Estimated by a model fitted to DFT

At the ML-predicted DFT-HSE06 level, a nearest-neighbor Te_O–N_O pair in α-aluminium oxide shows a complex binding energy (positive if bound) for neutral defects of 0.73 eV.
According to surrogate DFT-HSE06, a nearest-neighbor Liᵢ–C_Si pair in 4H-carborundum has a complex binding energy (positive if bound) for C_Si× + Liᵢ′ → (C_Si-Liᵢ)′ of 1.36 eV.
According to ML-estimated DFT-HSE06, a nearest-neighbor v_Si–C_Si pair in zircon-type ZrSiO₄ has a complex binding energy (positive if bound) for neutral defects of 0.56 eV.
According to ML-predicted DFT-r2SCAN, interstitial palladium diffusion in HfO₂ (hafnium dioxide) (space group No. 14) (monoclinic, neutral charge state) has a migration barrier of 2.37 eV.
According to estimated DFT-r2SCAN, interstitial titanium diffusion in ZrO₂ (zirconium oxide) (space group No. 137) (tetragonal, 4+ charge state) has a migration barrier of 2.59 eV.
According to surrogate DFT-HSE06, vanadium in an interstitial position adjacent to nitrogen in an interstitial position in alpha-quartz silicon(IV) oxide (space group No. 154) (remark: shallow levels aren't counted) has an acceptor level (0/-) above E_v of 7.12 eV.
At the surrogate DFT-r2SCAN level, S migration by the interstitial mechanism in HfSiO4 (space group I41/amd) (zircon-type, charge 0) shows a migration barrier of 0.51 eV.
At the ML-predicted DFT-HSE06 level, W on Sn's site next to interstitial Cl in alpha-SnO (space group P4/nmm) shows a complex binding energy (positive if bound) for Fermi energy at the conduction band edge of 0.68 eV.
According to ML-predicted DFT-HSE06, a nearest-neighbor Liᵢ–Sn_Ga pair in β-gallia has a complex binding energy (positive if bound) for Fermi energy at the conduction band edge of -0.27 eV.
At the ML-estimated DFT-HSE06 level, Na on Ga's site next to Sc on Ga's site in wurtzite GaN (space group P63mc) shows a complex binding energy (positive if bound) for neutral defects of 0.09 eV.
At the surrogate DFT-HSE06 level, interstitial arsenic diffusion in AlN (aluminium nitride) (3+ charge state) shows a migration barrier of 1.93 eV.
According to ML-predicted DFT-HSE06, vanadium in an interstitial position adjacent to palladium on a lattice site in Si (elemental silicon) has a complex binding energy (positive if bound) for Pd_Si′ + vanadiumᵢ× → (Pd_Si-vanadiumᵢ)′ of 1.51 eV.
At the estimated DFT-HSE06 level, a nearest-neighbor Ta_In–Fe_Zn pair in InGaZnO₄ (indium gallium zinc oxide) (space group No. 10) (ordered alloy structure) shows a complex binding energy (positive if bound) for Fe_Zn• + Ta_In•• → (Fe_Zn-Ta_In)••• of -0.52 eV.
At the ML-estimated DFT-HSE06 level, a nearest-neighbor Mg_Ca–F_Ca pair in fluorite calcium difluoride shows a complex binding energy (positive if bound) for Fermi energy at mid-gap of 0.44 eV.
According to surrogate DFT-HSE06, a nearest-neighbor S_N–La_B pair in cubic boron nitride has a complex binding energy (positive if bound) for La_B× + S_N• → (La_B-S_N)• of -0.16 eV.
At the estimated DFT-HSE06 level, a nearest-neighbor Zn_Zr–W_Hf pair in ordered Hf₀.₅Zr₀.₅O₂ (space group No. 7) (ordered alloy structure) shows a complex binding energy (positive if bound) for W_Hf• + Zn_Zr′′ → (W_Hf-Zn_Zr)′ of 0.64 eV.